Machine-learning estimates, not calculations

Within ML-estimated r2SCAN, the +1 state of interstitially diffusing Pd in cuprite Cu2O is found to have a migration barrier of 0.64 eV. Within surrogate HSE06, S at a site normally held by C and the Fe interstitial on neighbouring sites in 4H-SiC (remark: shallow levels aren't counted) is found to have a thermodynamic charge transition level (+1/0) from the valence band of 2.56 eV. Within estimated HSE06, Na substituting for Zn paired with P replacing a Te atom in ZnTe in F-43m (remark: shallow levels aren't counted) is found to have a depth of the -1/-2 level below the CBM of 2.01 eV. The B_Si-C_Si pair in beta-Si3N4 in P63/m was studied in ML-predicted HSE06, where its binding energy (positive if they attract) (B_Si(-1) + C_Si(0) → B_Si–C_Si(-1)) equals 0.07 eV. Within ML-estimated HSE06, O at an interstitial site in the first coordination shell of the Sb_Si substitutional defect in alpha-quartz SiO2 in P3221 (remark: shallow levels aren't counted) is found to have a transition level for -1/-3 relative to the VBM of 7.07 eV. The Be_Zr-Y_Si complex in zircon, ZrSiO4 was studied in ML-estimated HSE06, where its energy lowering upon pairing, Be_Zr(0) + Y_Si(0) → Be_Zr–Y_Si(0) equals 2.36 eV. Substitutional W on the Hf site as a nearest neighbour of Se occupying one O site in monoclinic HfO2 was studied in ML-HSE06 (remark: shallow levels aren't counted), where its thermodynamic -3/-4 level above the valence band equals 5.64 eV. Substitutional I on the P sublattice paired with Se replacing a P atom in zinc-blende InP was studied in ML-predicted HSE06, where its charge-neutral pair binding energy equals -0.02 eV. Ga on Si's site next to Sr on Si's site in hafnon (HfSiO4) was studied in ML-estimated HSE06 (remark: shallow levels aren't counted), where its depth of the +1/0 level below the CBM equals 6.29 eV. Substitutional S on the O site and one W atom in place of a host La atom on neighbouring sites in hexagonal La2O3 in P-3m1 was studied in surrogate HSE06 (remark: shallow levels aren't counted), where its thermodynamic charge transition level (+5/+3) from the valence band equals 1.56 eV. Within surrogate HSE06, Ca on B's site next to Si on B's site in bulk hexagonal BN (remark: shallow levels aren't counted) is found to have a transition level above valence band (0/-1) of 4.17 eV. Within ML-predicted HSE06, a nearest-neighbor pair of a Mn interstitial and substitutional Te on the Ge sublattice in germanium is found to have a binding energy at E_F = the valence band's top of -0.6 eV. Within ML-estimated r2SCAN, manganese migration by the interstitial mechanism in Sc2O3 in Ia-3 (bixbyite, charge +3) is found to have a hopping barrier for long-range diffusion of 1.28 eV. A H_i interstitial next to an O interstitial in bulk 2H-WS2 was studied in surrogate HSE06 (remark: shallow levels aren't counted), where its transition level above valence band (+1/-1) equals 0.64 eV. Cd on B's site next to interstitial vanadium (V, which isn't a vacancy) in cubic BAs in F-43m was studied in ML-predicted HSE06 (remark: shallow levels aren't counted), where its transition level ε(+1/0) measured down from the CBM equals 1.68 eV. Within ML-predicted HSE06, the As_O-Ta_Zr pair in monoclinic ZrO2 is found to have a binding energy (positive if they attract) (As_O(+2) + Ta_Zr(+1) → As_O–Ta_Zr(+3)) of -0.09 eV. A single Y atom replacing Al directly beside In at a site normally held by Al in θ-Al2O3 in C2/m was studied in ML-predicted HSE06 (remark: shallow levels aren't counted), where its E_C − ε(+1/0) equals 6.27 eV. Within ML-HSE06, Si replacing an Y atom beside a S_O substitution in cubic Y2O3 in Ia-3 (remark: shallow levels aren't counted) is found to have a ε(+3/+1) above the valence band maximum of 1.71 eV. Within ML-predicted HSE06, the 1NN complex of As occupying one Zr site with a single Li interstitial in HfZrO4 in Pc (an ordered alloy) is found to have a binding energy in the neutral charge state of 2.8 eV. Within ML-estimated HSE06, Ge at a Ga site next to a Fe interstitial in β-Ga2O3 is found to have a fixed-charge binding energy for Ge_Ga(+1) + Fe_i(+1) → Ge_Ga–Fe_i(+2) of -0.51 eV. Ni_Ti + V_Ti complex in rock-salt TiC was studied in ML-estimated r2SCAN, where its hopping barrier for long-range diffusion equals 4.72 eV. Within surrogate HSE06, the S_O-W_In complex in bixbyite In2O3 in Ia-3 is found to have a binding energy evaluated at the conduction band's bottom of -0.03 eV. Ga on Si's site next to Li on Si's site in silicon was studied in ML-estimated HSE06 (remark: shallow levels aren't counted), where its transition level above valence band (-1/-2) equals 0.92 eV. Within surrogate r2SCAN, Ti_i [+1] in wurtzite GaN is found to have a migration barrier of 1.89 eV.